Estimates for ideal, clean interfaces

- I4/mmm WSi2(110) on P63/mmc Co(10-10): ML-predicted r2SCAN+rVV10 work of separation 4.5 J/m²
- Y$_{2}$C$_{3}$(110) on a LaCuOSe(102) substrate: ML-predicted r2SCAN+rVV10 (remark: this method failed a lab check: work of separation) work of separation 1.47 J/m²
- V$_{3}$Si(111) on a SrSn$_{2}$As$_{2}$(0001) substrate: ML-predicted r2SCAN+rVV10 work of separation 2 J/m²
- P63/mmc Hf2S(10-10) on P63/mmc Lu(0001): ML-predicted r2SCAN+rVV10 work of separation 2.95 J/m²
- Im-3m Fe(100) on Pnma BeAl2O4(100): ML-predicted r2SCAN+rVV10 (remark: this method failed a lab check: work of separation) work of separation 1.8 J/m²
- Ni$_{3}$P(110) on a Dy(10$\bar{1}$0) substrate: ML-predicted r2SCAN+rVV10 work of separation 3.35 J/m²
- MgF$_{2}$(110) on a MnO(100) substrate: ML-predicted r2SCAN+rVV10 work of separation 0.87 J/m²
- W$_{5}$Si$_{3}$(101) (W5Si3 type) with a CuZn(110) overlayer: ML-predicted r2SCAN+rVV10 (remark: this method has passed no lab check, and failed one on pairs that react) work of separation 3.13 J/m²
- Sr$_{2}$ZnN$_{2}$(110) on a Sr$_{3}$Ti$_{2}$O$_{7}$(001) substrate: ML-predicted r2SCAN+rVV10 work of separation 0.73 J/m²
- Ru(0001) on a Co$_{2}$B(110) substrate: ML-predicted r2SCAN+rVV10 work of separation 4.92 J/m²
- Fe$_{3}$Si(111) on a Mg(10$\bar{1}$0) substrate: ML-predicted r2SCAN+rVV10 work of separation 1.99 J/m²
- Im-3m Na(111) on Fd-3m PrMg2(111): ML-predicted r2SCAN+rVV10 work of separation 0.93 J/m²